Estimated by a model fitted to DFT

Task: estimate the ML-predicted DFT-r2SCAN result for interstitial Re (Reᵢ) diffusion in zirconia (P2₁/c) (monoclinic, charge state +5).
Answer: migration barrier 2.53 eV

Task: estimate the ML-DFT-r2SCAN result for interstitial Ti (Tiᵢ) diffusion in beryllium oxide (P6₃mc) (wurtzite, charge state +4).
Answer: migration barrier 2.3 eV

Task: estimate the ML-estimated DFT-r2SCAN result for interstitial N (Nᵢ) diffusion in silicon carbide (P6₃mc) (4H, charge state +2).
Answer: migration barrier 2.17 eV

Task: estimate the surrogate DFT-r2SCAN result for Ag migration by the vacancy mechanism in TaC (Fm-3m) (rock-salt, on Ta's site, paired with a vacancy of Ta).
Answer: migration barrier 4.42 eV

Q: What does ML-predicted DFT-r2SCAN give for interstitial B (Bᵢ) diffusion in silicon (Fd-3m) (diamond-cubic, charge state +3)?
A: The migration barrier is 0.56 eV.

Task: estimate the ML-DFT-r2SCAN result for Hf migration by the interstitial mechanism in AlN (P63mc) (wurtzite, charge +2).
Answer: migration barrier 1.89 eV

Task: estimate the surrogate DFT-HSE06 result for Te migration by the interstitial mechanism in C (Fd-3m) (diamond-cubic, charge +2).
Answer: migration barrier 5.05 eV

Q: What does surrogate DFT-HSE06 give for interstitial Ru (Ruᵢ) diffusion in zinc sulfide (F-43m) (zinc-blende, charge state 0)?
A: The migration barrier is 1.01 eV.

Q: What does ML-estimated DFT-r2SCAN give for interstitial F (Fᵢ) diffusion in nickel monosilicide (Pnma) (orthorhombic)?
A: The migration barrier is 0.54 eV.

Task: estimate the ML-predicted DFT-HSE06 result for interstitial P (Pᵢ) diffusion in strontium titanate (I4/mcm) (tetragonal, charge state +3).
Answer: migration barrier 1.23 eV

Task: estimate the ML-DFT-r2SCAN result for interstitial Au (Auᵢ) diffusion in boron nitride (P6₃/mmc) (hexagonal, charge state 0).
Answer: migration barrier 0.25 eV

Task: estimate the ML-estimated DFT-r2SCAN result for Au-vacancy-assisted migration of Au-site In in gold (Fm-3m) (fcc).
Answer: migration barrier 0.89 eV

Task: estimate the ML-DFT-r2SCAN result for Zr-vacancy-assisted migration of Zr-site Pd in zirconium nitride (Fm-3m) (rock-salt).
Answer: migration barrier 3.22 eV

Q: What does surrogate DFT-r2SCAN give for Re migration by the vacancy mechanism in Ir (Fm-3m) (fcc, on Ir's site, paired with a vacancy of Ir)?
A: The migration barrier is 2.59 eV.

Q: What does ML-estimated DFT-HSE06 give for Sb migration by the vacancy mechanism in CaF2 (Fm-3m) (fluorite-type, on Ca's site, paired with a vacancy of Ca, charge -1)?
A: The migration barrier is 2.06 eV.

Q: What does surrogate DFT-HSE06 give for P-vacancy-assisted migration of P-site Te in gallium phosphide (F-43m) (zinc-blende, charge state -2)?
A: The migration barrier is 3.4 eV.